Estimates, from a fitted model

# ML-estimated lattice parameter c [nm]
P6322 Nb3RhO6 is 1.117
Mo13YP9 (P-6m2, #187) is 0.4832
YTi2Mn4 (I4/mmm, #139) is 0.617
Ti4.922Ge2.173Al0.7248Sn0.1812 (P63/mcm, #193) is 0.524
FeGaLa2O6 (R-3c, #167) is 1.339
P4/mbm Be2Mo3 is 0.4502
Os2ErGe2 (I4/mmm, #139) is 0.977
OsSb2Zr6 (P-62m, #189) is 0.3559